# Values estimated by a neural network for possibly hypothetical materials

At the ML-r2SCAN+rVV10 level, the PtSb(10-11) [P63/mmc]/ZrSiO4(110) [I41/amd] interface (remark: this method failed a lab check) shows an interface separation energy of 0.61 J m-2.

According to ML-DFT-HSE06, F16H10ClN3O2Zn (P21/m) has a predicted E_gap of 5.75 eV.

According to ML-r2SCAN+D4, the (110) surface plane of As2Cl4 (P-1) has an ionization potential of 6.65 eV.

According to ML-DFT-r2SCAN, HfTa2Al2 intermetallic (P4/mbm) has a formation enthalpy of -0.31 eV per atom.

According to ML-DFT-HSE06, Cs2InBSe4 (I-4) has a formation enthalpy of -0.87 eV per atom.

According to ML-r2SCAN with HSE06's shift, amorphous Si57Zn16Ti14Al13 oxide (remark: a learned potential made the glass; this method failed a lab check) has a predicted optical band gap Eg from the Tauc plot of 4.61 eV.

At the ML-DFT-r2SCAN level, the (100) surface of Sr2Ni2In (C2/c) shows a work function φ of 2.62 eV.

At the ML-r2SCAN with hybrid band edges level, Zr0.6Hf0.4O1.45N0.36 on a 4H-SiC substrate (remark: a learned potential made the glass; this method failed a lab check) shows a ΔEc (Zr0.6Hf0.4O1.45N0.36 relative to 4H-SiC) of -0.01 eV.